# Learned estimates of DFT results (not simulated directly)

Crystal & Space group & Case & Theory & Remark & Result \\
\hline
Ge (100)/Ge (110) interface & - & - & ML-r2SCAN+rVV10 & this method failed a lab check & W$_{sep}$ 2.1 J m-2 \\
Fe3 Pt2 Si1 (0001) surface & P$\bar{3}$1m, trigonal & - & ML-r²SCAN & - & workfunction 4.6 eV \\
cuprous aluminate & P6$_3$/mmc, hexagonal & - & ML-r2SCANh & - & ε$_∞$ 4.7 \\
thallium zirconium chloride & Fm$\bar{3}$m, cubic & - & ML-r2SCAN and r2SCAN+rVV10 & - & ε$_∞$ 3.8 \\
Pm-3m HoMg(110) on P3221 SiO2(10-10) & - & - & ML-r2SCAN+rVV10 & this method failed a lab check & W$_{sep}$ 3.4 J m-2 \\
Bi7 Br46 Cd1 Li21 Pb1 & P1, triclinic & - & ML-r2SCAN+rVV10 & - & estimated energy gap 3.1 eV \\
Pd (110)/rhombohedral Al$_2$O$_3$ (01$\bar{1}$2) interface & - & - & ML-r2SCAN+rVV10 & this method failed a lab check & W$_{sep}$ 1.5 J m-2 \\
NiGeF6 & P-31c & (0001) surface & ML-r2SCAN+U & - & specific surface energy 0.7 J m-2 \\
La2 O6 Sr1 V1 & P$\bar{1}$, triclinic & - & ML-r2SCAN+U & - & m$_e$* 7 m0 \\
chalcopyrite MgGeSb$_2$ & - & Al replacing Ge & ML-HSE06 & further charges may be stable & charge-state transition level (0/-) referenced to the VBM 0.0 eV \\
C$_{15}$H$_{10}$ClNSeS$_2$ & P$\bar{1}$, triclinic & - & ML-r2SCAN+rVV10 & - & effective hole mass 7 m0 \\
Co2 La1 P3 & Pmmn, orthorhombic & - & ML-r2SCAN+rVV10 & - & heat of formation -0.9 eV atom⁻¹ \\
amorphous Si54Sb5Se32S9 & - & - & ML-r2SCAN+D3 & a learned potential made the glass & formation energy per atom (ΔE$_f$) -0.2 eV atom⁻¹ \\
Ca1 Mn3 O12 Sn4 (100) surface & Im$\bar{3}$, cubic & from the bulk band edges & ML-r2SCAN+U & - & ionization energy 5.2 eV \\
Mn5 Pd11 & I4/mmm, tetragonal & - & ML-r²SCAN & - & G 61 GPa \\
AlAs$_{1-x}$Sb$_x$ (x = 0.5)–GaAs$_{0.1875}$P$_{0.375}$Sb$_{0.4375}$ heterointerface, coherently strained to (001)-oriented InP & - & - & ML-HSE06+SOC & this method failed a lab check & electron barrier from AlAs$_{0.5}$Sb$_{0.5}$ into GaAs$_{0.1875}$P$_{0.375}$Sb$_{0.4375}$ -0.2 eV \\